formula  symmetry  system  theory  remark  result
Ag(100) contact on RbH(100)  -  -  ML-r2SCAN+rVV10 with HSE06 band edges  this method failed a lab check  electron barrier 0.64 eV
Ag2MgGeTe2S2  No. 5  Sb incorporated on the Ge sublattice (Sb_{Ge})  ML-r2SCAN+rVV10 with HSE06 band edges  further charges may be stable  transition level above valence band (0/-1) 1.02 eV
C10H4Br2N4S4  No. 14  -  ML-r2SCAN+rVV10  -  hole mass 4.3 m_e
film of PbBr2(001) on ScAlO3(001)  -  -  ML-r2SCAN+rVV10  this method failed a lab check  work of separation 0.62 J/m²
Ni6GaSe2  No. 107  -  ML-G0W0 with spin-orbit coupling  -  predicted band gap 0.24 eV
Cmc21 BaZnF4(010) on P4/nmm BiOCl(001)  -  -  ML-r2SCAN+rVV10  this method failed a lab check  work of separation 0.30 J/m²
La2CaTi2  No. 127  -  ML-r2SCAN  -  formation energy 0.20 eV/atom
Tl3MnSb2S6  P-1  at 300 K  ML-r2SCAN  -  isotopically pure lattice thermal conductivity 0.51 W/(m K)